These calculated values have been blurred a little, so none is exact

| Formula | Symmetry | System | Theory | Result |
|---|---|---|---|---|
| monoclinic HfO2 | P21/c | N_O-Sn_Hf pair | approximate HSE06 | location of ε(+4/+2) above the valence band edge 1.31 eV |
| α-Al2O3 | R-3c | C on O's site next to Ge on Al's site | approximate HSE06 | transition level above valence band (+1/0) 2.94 eV |